# Properties predicted by machine learning for known or invented materials (not calculations)

ML-r²SCAN run on Sr3Ir2In3 [C2/m] finished: ρ_calc = 7.34 g/cm³
ML-r²SCAN run on CsSn2Ge3 [C2/m] finished: intensity reflection coefficient at 450 nm = 48.5 %
ML-r²SCAN run on Ti3Re4C5 [R-3m] finished: magnitude of the spin polarization at the Fermi level = 2.3 %
ML-r²SCAN run on InSi3Ni3Sn2Rh6 [Cm] finished: reflectivity at the dip wavelength = 44.3 %
ML-HSE run on SnScO(NbO4) [P-1], (100) face, from the bulk band edges finished: CBM depth below vacuum = 2.81 eV
ML-r2SCAN+rVV10 shifted to the HSE06 gap run on Rb3CdCl5 [I4/mcm] finished: Abbe no. = 42.6
ML-r²SCAN run on MgMn9Ni2O25 [C2221] finished: density-of-states mass of conduction electrons = 4.4 m_0
ML-r2SCAN+U run on Ti5Mn2O13 [Cmcm] finished: phonon contribution to the Helmholtz free energy (T = 50 K) = 72.1 meV per atom